A fitted model's guesses for possibly hypothetical materials.

an ML model of the study of adsorption in HSE06+D4 (starting from r²SCAN's structures) run on Ti₄InN₂(130) surface (space group Cmcm, No. 63) finished: adsorption energy of N by HSE06+D4 = -2.5 eV
ML-r²SCAN run on Ba₂Mg₈V₂Ge₂PtO₁₇(110) surface (space group C2, No. 5) finished: adsorption energy of H by r2SCAN = -0.6 eV
ML-RPBE run on MgHf₂O₅(100) surface (space group Cmcm, No. 63) finished: adsorption energy of N by RPBE = 2.3 eV
ML-RPBE run on VCo₂Al(110) surface (space group Fm-3m, No. 225) finished: adsorption energy of H by RPBE = -0.7 eV
an ML model of the study of adsorption in HSE06 (starting from r²SCAN's structures) run on Ga2Al5IrO12 (space group P-1), (104) surface finished: adsorption energy of H2O by HSE06 = -1.7 eV
ML-r²SCAN run on PbBi₂O₅(010) surface (space group P2₁/c, No. 14) finished: adsorption energy of O by r2SCAN = 3.3 eV
ML-RPBE run on Nd₂V₂Bi(001) surface (space group Immm, No. 71) finished: adsorption energy of N by RPBE = -1.5 eV
ML-r²SCAN run on YSc₆S₉(0001) surface (space group P6₃/mmc, No. 194) finished: adsorption energy of O by r2SCAN = -2.0 eV
an ML model of the study of adsorption in HSE06 (starting from r²SCAN's structures) run on Cu₂Ga₂O₅(011) surface (space group P-1, No. 2) finished: adsorption energy of H by HSE06 = -0.9 eV
an ML model of the study of adsorption in HSE06 (starting from r²SCAN's structures) run on ScGeSe(001) surface (space group P4/nmm, No. 129) finished: adsorption energy of OH by HSE06 = 0.2 eV
ML-RPBE run on C₇H₁₆N₂O₄S(2-12) surface (space group P-1, No. 2) finished: adsorption energy of H by RPBE = 1.0 eV
an ML model of the study of adsorption in HSE06+D4 (starting from r²SCAN's structures) run on Hf₃TaC(010) surface (space group Cmcm, No. 63) finished: adsorption energy of O by HSE06+D4 = -3.4 eV
ML-RPBE run on Sc₂NiGe₆(20-1) surface (space group C2/m, No. 12) finished: adsorption energy of O by RPBE = -0.6 eV
an ML model of the study of adsorption in HSE06 (starting from r²SCAN's structures) run on Ba₄SrIn₂(10-14) surface (space group R-3m, No. 166) finished: adsorption energy of H by HSE06 = -0.6 eV
ML-RPBE run on IrV (space group P213), (100) surface finished: adsorption energy of S by RPBE = -2.4 eV
ML-RPBE run on beta-KBiP₂Se₆(10-1) surface finished: adsorption energy of CO by RPBE = -0.1 eV